Estimated by a model fitted to DFT

{"formula": "P63/mmc TaS2(0001) on Fm-3m K2Te(110)", "xc": "ML-predicted r2SCAN+rVV10", "remark": "this method failed a lab check: work of separation", "work of separation W_sep [J/m²]": 0.45}
{"formula": "Hf2Si (211) (I4/mcm)/TlBiTe2 (10-14) (R-3m)", "xc": "ML-predicted r2SCAN+rVV10", "remark": "this method failed a lab check: work of separation", "work of separation W_sep [J/m²]": 1.83}
{"formula": "I4/mmm In(001) on Fd-3m YRh2(110)", "xc": "ML-predicted r2SCAN+rVV10", "work of separation W_sep [J/m²]": 2.94}
{"formula": "NbTe4 (100) (P4/mcc)/TbAsO4 (100) (I41/amd)", "xc": "ML-predicted r2SCAN+rVV10", "remark": "this method failed a lab check: work of separation", "work of separation W_sep [J/m²]": 0.42}